A fitted model's guesses

## CaRh6B4 [P6/mmm, No. 191]
ML-r²SCAN, quasi-harmonic to first order results
mean linear thermal expansion coefficient at 300 K from r2SCAN: 8 ×10⁻⁶ K⁻¹

## MgZn3In8Ge4As16 [I-4, No. 82]
ML-r²SCAN+rVV10, quasi-harmonic to first order results
mean linear thermal expansion coefficient at 300 K from r2SCAN: 6 ×10⁻⁶ K⁻¹

## Ac2Be39V9In2Pd8 [P-43m, No. 215]
ML-r²SCAN, quasi-harmonic to first order results
mean linear thermal expansion coefficient at 300 K from r2SCAN: 10 ×10⁻⁶ K⁻¹

## La3SbN2 [P21/m, No. 11]
ML-r²SCAN, quasi-harmonic to first order results
mean linear thermal expansion coefficient at 300 K from r2SCAN: 9 ×10⁻⁶ K⁻¹

## Sr2ZnSO6 [Fm-3m, No. 225]
ML-r²SCAN results
orientation-averaged linear expansion coefficient α(300 K): 14 ×10⁻⁶ K⁻¹

## NbV6Mo [P4/nmm, No. 129]
ML-r²SCAN, quasi-harmonic to first order results
mean linear thermal expansion coefficient at 300 K from r2SCAN: 8 ×10⁻⁶ K⁻¹

## Y6Sc3In9O13 [I-42m, No. 121]
ML-r²SCAN, quasi-harmonic to first order results
mean linear thermal expansion coefficient at 300 K from r2SCAN: 11 ×10⁻⁶ K⁻¹

## NaLi2Bi [C2, No. 5]
ML-r²SCAN+rVV10 results
orientation-averaged linear expansion coefficient α(300 K): 31 ×10⁻⁶ K⁻¹

## CsAgAu2Se2 [C2/m, No. 12]
ML-r²SCAN+rVV10, quasi-harmonic to first order results
mean linear thermal expansion coefficient at 300 K from r2SCAN: 19 ×10⁻⁶ K⁻¹

## PZT 25/75 [I4mm, No. 107]
ML-r²SCAN results
orientation-averaged linear expansion coefficient α(300 K): 6 ×10⁻⁶ K⁻¹

## VFeGe [C2/m, No. 12]
ML-r²SCAN, quasi-harmonic to first order results
mean linear thermal expansion coefficient at 300 K from r2SCAN: 12 ×10⁻⁶ K⁻¹

## YGa3C16N20 [R-3m, No. 166]
ML-r²SCAN, quasi-harmonic to first order results
mean linear thermal expansion coefficient at 300 K from r2SCAN: 9 ×10⁻⁶ K⁻¹

## Nb12ZnGa2Si3 [P4/mcc]
ML-r²SCAN, quasi-harmonic to first order results
mean linear thermal expansion coefficient at 300 K from r2SCAN: 7 ×10⁻⁶ K⁻¹

## ordered Ga0.75In0.25Sb [Pm, No. 6]
ML-r²SCAN results
orientation-averaged linear expansion coefficient α(300 K): 7 ×10⁻⁶ K⁻¹

## Np2N3 [Pmmm]
ML-r²SCAN, quasi-harmonic to first order results
mean linear thermal expansion coefficient at 300 K from r2SCAN: 8 ×10⁻⁶ K⁻¹

## Sr6Ni16Ge7 [Fm-3m, No. 225]
ML-r²SCAN, quasi-harmonic to first order results
mean linear thermal expansion coefficient at 300 K from r2SCAN: 15 ×10⁻⁶ K⁻¹

## Ca5Zn4Ge [P4/mmm, No. 123]
ML-r²SCAN, quasi-harmonic to first order results
mean linear thermal expansion coefficient at 300 K from r2SCAN: 20 ×10⁻⁶ K⁻¹

## Li4IrAu2 [R-3m]
ML-r²SCAN, quasi-harmonic to first order results
mean linear thermal expansion coefficient at 300 K from r2SCAN: 23 ×10⁻⁶ K⁻¹

## BeAlBO4 [I212121, No. 24]
ML-r²SCAN, quasi-harmonic to first order results
mean linear thermal expansion coefficient at 300 K from r2SCAN: 3 ×10⁻⁶ K⁻¹

## Sc6In2N [P4/mmm, No. 123]
ML-r²SCAN, quasi-harmonic to first order results
mean linear thermal expansion coefficient at 300 K from r2SCAN: 10 ×10⁻⁶ K⁻¹

## barium yttrium oxide [Fd-3m, No. 227]
ML-r²SCAN results
orientation-averaged linear expansion coefficient α(300 K): 6 ×10⁻⁶ K⁻¹

## CaHg2O2 [Cmc21]
ML-r²SCAN, quasi-harmonic to first order results
mean linear thermal expansion coefficient at 300 K from r2SCAN: 14 ×10⁻⁶ K⁻¹

## Bi2FeAlO6 [Pc]
ML-r²SCAN, quasi-harmonic to first order results
mean linear thermal expansion coefficient at 300 K from r2SCAN: 9 ×10⁻⁶ K⁻¹

## Ta4Rh2N [Fd-3m]
ML-r²SCAN, quasi-harmonic to first order results
mean linear thermal expansion coefficient at 300 K from r2SCAN: 6 ×10⁻⁶ K⁻¹